Properties predicted by machine learning for real and hypothetical materials.

Q: What does ML-r²SCAN+rVV10 give for amorphous Si64Ni36 oxynitride with 17% N (remark: a learned potential made the glass)?
A: The material density is 3.12 g/cm^3.

Task: estimate the ML-r²SCAN+rVV10 result for Hf30.4Si5.1Al3.5O30.5N30.5 glass (remark: a learned potential made the glass).
Answer: material density 8.80 g/cm^3

Q: What does ML-r²SCAN+rVV10 give for amorphous Al86Co14 oxynitride with 33% N (remark: a learned potential made the glass)?
A: The material density is 3.40 g/cm^3.

Task: estimate the ML-DFT-r2SCAN result for non-crystalline molybdenum-titanium (78 at.% Mo and 22 at.% Ti) (remark: a learned potential made the glass).
Answer: material density 8.77 g/cm^3

Q: What does ML-DFT-r2SCAN give for amorphous Co71P18Ba11 (remark: a learned potential made the glass)?
A: The material density is 6.96 g/cm^3.

Task: estimate the ML-r²SCAN+rVV10 result for germanium-antimony-tellurium glass (7 at.% Ge, 31 at.% Sb and 62 at.% Te) (remark: a learned potential made the glass).
Answer: material density 5.79 g/cm^3

Q: What does ML-r²SCAN+rVV10 give for In21Hf15.8O63.2 glass (remark: a learned potential made the glass)?
A: The material density is 8.02 g/cm^3.

Q: What does ML-DFT-r2SCAN give for amorphous Fe27Co40Ta33 (remark: a learned potential made the glass)?
A: The material density is 12.27 g/cm^3.

Task: estimate the ML-r²SCAN+rVV10 result for amorphous Si40Li34Cu22B4 oxide (remark: a learned potential made the glass).
Answer: material density 2.93 g/cm^3

Task: estimate the ML-r²SCAN+rVV10 result for amorphous P19Sb18Te41S22 (remark: a learned potential made the glass).
Answer: material density 4.70 g/cm^3

Task: estimate the ML-r²SCAN+rVV10 result for tin-germanium-silicon-arsenic glass (26 at.% Sn, 23 at.% Ge, 21 at.% Si and 30 at.% As) (remark: a learned potential made the glass).
Answer: material density 5.21 g/cm^3

Q: What does ML-r²SCAN+rVV10 give for amorphous Mg70Ge30 oxide (remark: a learned potential made the glass)?
A: The material density is 3.69 g/cm^3.

Task: estimate the ML-r²SCAN+rVV10 result for Sn18.3Mg9.9Hf8.4O63.4 glass (remark: a learned potential made the glass).
Answer: material density 6.66 g/cm^3

Q: What does ML-r²SCAN+rVV10 give for indium-gallium-tellurium-selenium glass (27 at.% In, 11 at.% Ga, 28 at.% Te and 34 at.% Se) (remark: a learned potential made the glass)?
A: The material density is 5.44 g/cm^3.

Task: estimate the ML-r²SCAN+rVV10 result for Ta21.4Ca12.6O66 glass (remark: a learned potential made the glass).
Answer: material density 6.50 g/cm^3

Task: estimate the ML-DFT-r2SCAN result for non-crystalline zirconium-tantalum-boron-phosphorus (56 at.% Zr, 17 at.% Ta, 22 at.% B and 5 at.% P) (remark: a learned potential made the glass).
Answer: material density 7.87 g/cm^3

Task: estimate the ML-r²SCAN+rVV10 result for In30.3Te8.1O61.6 glass (remark: a learned potential made the glass).
Answer: material density 6.56 g/cm^3

Task: estimate the ML-r²SCAN+rVV10 result for scandium-silicon-sulfur glass (6 at.% Sc, 43 at.% Si and 51 at.% S) (remark: a learned potential made the glass).
Answer: material density 2.16 g/cm^3

Task: estimate the ML-r²SCAN+rVV10 result for In25.6Si12O62.4 glass (remark: a learned potential made the glass).
Answer: material density 5.46 g/cm^3

Task: estimate the ML-r²SCAN+rVV10 result for La12Zr11.7Ti11.7O64.7 glass (remark: a learned potential made the glass).
Answer: material density 5.33 g/cm^3

Task: estimate the ML-r²SCAN+rVV10 result for amorphous Ge44Ga28Se28 (remark: a learned potential made the glass).
Answer: material density 5.08 g/cm^3

Q: What does ML-r²SCAN+rVV10 give for La25.3Al22.4O14.1N38.2 glass (remark: a learned potential made the glass)?
A: The material density is 5.21 g/cm^3.

Task: estimate the ML-r²SCAN+rVV10 result for In22.2Ga11.7Sn5.1O61 glass (remark: a learned potential made the glass).
Answer: material density 6.43 g/cm^3

Task: estimate the ML-r²SCAN+rVV10 result for B27.9Mg11.4Al3O57.7 glass (remark: a learned potential made the glass).
Answer: material density 2.34 g/cm^3